In place of calculations or measurements, all entries below give a machine-learned model's estimate of what the named method would yield. Some random noise has been added.

System: a Cr interstitial defect neighboring Si replacing O in ceria (CeO<sub>2</sub>); functional: surrogate HSE06 hybrid DFT; binding energy (positive if they attract) (between neutral defects): 1.1 eV.
This section concerns the (O_i–Zn_Sn) defect complex in rutile tin dioxide, whose pair binding energy (neutral defects, energy cost of separating the pair) in surrogate HSE06 hybrid DFT is 0.96 eV.
Q: What is the surrogate r2SCAN meta-GGA segregation energy (energy change on moving the dopant from inside the semiconductor to its most stable interface site) for an interface between a-Zr0.8Sc0.2O1.9 and Ge (100) containing a single Mn interstitial (remark: an idealized interface; a learned potential made the glass)? A: -1.4 eV.
Applied to a film of Ni (001) on tetragonal zirconia-structured HfO2 (101) with Cl impurities at 4.5e14 cm⁻² at the interface (remark: this method failed a lab check: a work of adhesion's change between two substrates), surrogate r2SCAN+rVV10 gives the work of separation after relaxation as 0.2 J m-2.
The surrogate HSE06 hybrid DFT result for the binding energy (positive if they attract) (between neutral defects) of Crᵢ–Tiᵢ in germanium is 2.0 eV.
Within the surrogate r2SCAN meta-GGA approximation, the interfacial work of separation (both surfaces relaxed, impurity retained by the one that binds it more strongly) for V (110) on Hf-ended SrHfO3 (101) with 6.0 atoms of Cl per square nanometre where the two meet (remark: not checked against measurements) takes the value 0.1 J m-2.
Modelling Pd at an interstitial site at the plane of contact between a-ScTaO4 and SiGe (100) (remark: an idealized interface; a learned potential made the glass) with surrogate r2SCAN meta-GGA, one finds that the dopant segregation energy (best interface site relative to the semiconductor interior, negative if the interface is preferred) is -1.81 eV.
For the Zn/Si (100) heterointerface hosting one Nb atom in an interstitial position (remark: an idealized interface), the interface segregation energy (referenced to the dopant inside the semiconductor, negative if the best interface site attracts it) at the surrogate r2SCAN meta-GGA level of theory is -0.9 eV.
The surrogate r2SCAN meta-GGA relaxed interfacial work of separation for Re-ended ReB2 (0001) coated with Au (111), with F at 9.8 atoms per nm² at the boundary (remark: not checked against measurements) is about 0.1 J m-2.
Q: What is the surrogate r2SCAN meta-GGA bulk-to-interface transfer energy (dopant energy at the best interface site minus that in the semiconductor) for the C-on-Si substitution at an interface site in the Tm/SiGe (110) stack (remark: an idealized interface)? A: -1.7 eV.
Surrogate HSE06 hybrid DFT puts the total binding energy (fully separated minus clustered, neutral charge states throughout) for a monovacancy with two N and two S substituted in its first shell in diamond cubic silicon at about 10.48 eV.
For a complex of a Cd atom occupying a Ge lattice site and the vanadium interstitial in quartz-type germanium(IV) oxide, the binding energy for neutral defects (positive = bound) at the surrogate HSE06 hybrid DFT level of theory is 8.17 eV.
Evaluating the cluster binding energy (isolated neutral vacancy and dopants minus the neutral cluster) for the vacancy-centred In2Ga2V cluster in diamond-cubic germanium with surrogate HSE06 hybrid DFT gives 2.90 eV.
We consider Sb substituting for Ge at the interface that Ge (111) forms with CoSi2 (remark: an idealized interface), for which the surrogate r2SCAN meta-GGA interface segregation energy (referenced to the dopant inside the semiconductor, negative if the best interface site attracts it) is -1.3 eV.
With the surrogate HSE06 hybrid DFT functional, the binding energy (positive means attraction) for neutral defects for a defect pair of substitutional F and substitutional Zr (F_Ge–Zr_Ge) in diamond-cubic germanium (Fd-3m) works out to 2.6 eV.
Based on surrogate HSE06 hybrid DFT, the binding energy of the complex (positive = bound) for neutral defects for a pair made of calcium replacing titanium and a strontium monovacancy in tetragonal STO is estimated at about -1.1 eV.
